Predictions of a model fitted to DFT for real and hypothetical materials (not first-principles results)

According to ML-DFT (r2SCAN), the (01-18) surface of CaHf(BO3)2 (R-3c) has an ionization energy of 6.9 eV.
According to ML-r²SCAN+rVV10 with HSE06 band edges, Na(110) on Nb2O5(111) (B-type pentoxide structure) has a Schottky barrier Φn of 0.2 eV.
According to ML-r²SCAN+rVV10, KMn2Bi2 (I4/mmm) (300 K) has a kL (no isotope scattering) of 1.6 W/(m K).
At the ML-r²SCAN+rVV10 with HSE06 band edges level, Pm-3m PrB6(111) on C2/c LiTa3O8(010) (remark: this method failed a lab check; 4f levels left out) shows a Schottky barrier Φn of 0.4 eV.
At the ML-HSE06 with spin–orbit coupling level, In0.6875Ga0.3125As0.625Sb0.375/In0.875Al0.125P on GaAs(001) (remark: this method failed a lab check) shows an electron barrier from In0.6875Ga0.3125As0.625Sb0.375 into In0.875Al0.125P of 0.4 eV.
According to ML-DFT (r2SCAN), BaCaTi2O6 (Cm) has a compression modulus of 129 GPa.
According to ML-DFT (r2SCAN), a-Al2O3 with a crystalline W3Ru overlayer, interfacial oxygen 7 nm⁻² (remark: a learned potential made the glass; this method failed a lab check) has an effective work function of 5.0 eV.
According to ML-r²SCAN+rVV10, P-6m2 WC(10-10) on P63/mmc YCuO2(10-10), fit 2 (remark: this method failed a lab check) has a separation work of 1.3 J/m^2.
At the ML model of a dielectric-dependent hybrid with spin–orbit coupling level, a β-(Al0.375Ga0.625)2O3/β-(Al0.75Ga0.25)2O3 heterostructure on a (010) β-Al0.25Ga1.75O3 substrate (remark: this method failed a lab check) shows a hole barrier from β-Al0.75Ga1.25O3 into β-Al1.5Ga0.5O3 of 0.2 eV.
At the ML-DFT (r2SCAN) level, Os5ZnGe4 (P4/mmm) shows an estimated band gap of 0.0 eV.
According to an ML model of the study of adsorption in HSE06 (starting from r²SCAN+rVV10's structures), the (100) face of GaAl4Sb5 (Imm2) has an O adsorption energy (HSE06) of 0.0 eV.
According to ML-DFT (r2SCAN), the (110) surface of TaFe7P9 (Pnma) has a surface energy σ of 1.8 J/m^2.